{"formula": "TaNbPd₄Au₂C₂", "sg": "Cm", "xc": "ML-r2SCAN", "interband ε2 (2 eV)": 21.0}
{"formula": "RbScS2", "sg": "R-3m", "xc": "ML-r2SCAN", "hydrostatic bulk modulus [GPa]": 53}